None of the values below was calculated or measured; each is a machine-learned estimate of what the named method would yield. Some random noise has been added.

The estimated r2SCAN+rVV10 work of separation for the Ag(111)/Ti-ended Ti5Si3(0001) (Mn5Si3 structure) stack with 1.3e15 atoms/cm² of O between the layers (remark: this method has passed no lab check, and failed one on pairs that react) is 0.66 J/m².
For reference, the estimated r2SCAN+rVV10 relaxed work of separation (cost per unit area of detaching the film, with the impurity on the more favourable face) for Tl(0001) on TaN-ended ε-TaN-type TaN(11-21) with a sheet density of 1.1e15 F atoms per cm² where the two meet (remark: this method has passed no lab check, and failed one on pairs that react) is about 0.8 J/m².
Our estimated r2SCAN estimate of the work of separation (relaxed, with the impurity staying on whichever surface gives the lower energy) for the TiAl(101)/TaB(111) (CrB structure) stack with 0.58 ML of C between the layers (remark: not checked against measurements) is about 3.41 J/m2.
According to estimated r2SCAN+rVV10, the work of separation for an interface holding a sheet density of 1.2e15 F atoms per cm² between Ca(001) and rhenium diboride-type ReB2(11-20) (remark: this method has passed no lab check, and failed one on pairs that react) equals 2.7 J/m².
Q: What is the estimated r2SCAN interfacial work of separation (both surfaces relaxed, impurity retained by the one that binds it more strongly) for the interface between Ru(0001) and Sr-ended orthorhombic perovskite-type SrSnO3(010) containing 6.1 atoms/nm² of S (remark: not checked against measurements)? A: 0.1 J/m².
With exchange and correlation described by estimated r2SCAN, the interfacial work of separation for Ag(001) on rock salt-type VC(001) with 1.2e15 atoms/cm² of B where the two meet (remark: not checked against measurements) is 1.7 J/m2.
For a system consisting of an interface holding 5.8 atoms/nm² of F between Cd(0001) and polar orthorhombic hafnia-type ZrO2(100) (remark: not checked against measurements), the estimated r2SCAN interfacial work of separation is 1.4 J/m².
The relaxed film-substrate work of separation for TiN(001) deposited over H at 13.6 atoms per nm² on rutile-type TiO2(100) (remark: this method failed a lab check: a work of adhesion's change between two substrates), according to estimated r2SCAN+rVV10, is 0.3 J/m2.
